Estimates for ideal, clean interfaces

When ε-Cu15Si4 (110) on a cubic InSb (110) substrate is calculated with surrogate r2SCAN+rVV10 (remark: this method failed a lab check: work of separation), the work of separation is 1.6 J/m². We ran surrogate r2SCAN+rVV10 on face-centered cubic Pd (110) on a rhombohedral NaYS2 (0001) substrate (remark: this method failed a lab check: work of separation) and found that its work of separation is 1 J/m². We ran surrogate r2SCAN+rVV10 on MgCu2-type YNi2 (110) on a cubic Mo3Si (100) substrate and found that its work of separation is 4.3 J/m². We ran surrogate r2SCAN+rVV10 on orthorhombic ZrPtGe (100) on an orthorhombic K2Se3 (010) substrate (remark: this method failed a lab check: work of separation) and found that its work of separation is 3.3 J/m².